| Formula | Symmetry | Functional | Reflectance (550 nm) [%] |
|---|---|---|---|
| Ca2PtSi4 | I4/mmm | ML-DFT-r2SCAN | 51 |
| Ta8Cr4GaSi3 | Pmmm | ML-DFT-r2SCAN | 56 |
| YLa | P-3m1 | ML-DFT-r2SCAN | 62 |
| YPd6Cu | Pnnm | ML-DFT-r2SCAN | 52 |